Estimates for ideal, clean interfaces

crystal, theory, remark, work of separation [J m⁻²]
B-terminated aluminium diboride-structured AlB2(0001)–Pt3Sn(111) interface, ML-estimated r2SCAN+rVV10, "this method has passed no lab check, and failed one on pairs that react", 2.27